ML estimates.

* WScN₃ (space group No. 15), Sn substituting for W: ML-r2SCAN with HSE06 band edges (remark: further charges may be stable) (0/−1) CTL above the VBM 1.26 eV
* WCaHoLiN₄ (space group No. 7): ML-r2SCAN static εr 12.7
* In₂PdSr (0 1 0) (space group No. 63): ML-r2SCAN E_vac − EF 2.60 eV
* MnSb₄Te₈Mo₂Pd₃ (2 0 3) (space group No. 12): ML-r2SCAN+rVV10 E_vac − EF 4.80 eV
* BaP₂ (1 0 0) (space group No. 129): ML-r2SCAN E_vac − EF 3.23 eV
* CdAg₂SiTe₄ (space group No. 31), F substituting for Te, in the growth that favours it most: ML-r2SCAN with HSE06 band edges (remark: further charges may be stable) defect formation energy E^f for a mid-gap Fermi level 1.71 eV
* V3Ir4Zn (space group P4/mmm): ML-r2SCAN enthalpy of formation -0.52 eV/atom
* Mn₃Zr₂HfTe₃ (space group No. 216): ML-r2SCAN+rVV10 estimated Eg 0.00 eV